1. glassy Cr-Nb (33 at.% Nb, balance Cr): ML-DFT-r2SCAN (remark: a learned potential made the glass) formation energy 0.42 eV/atom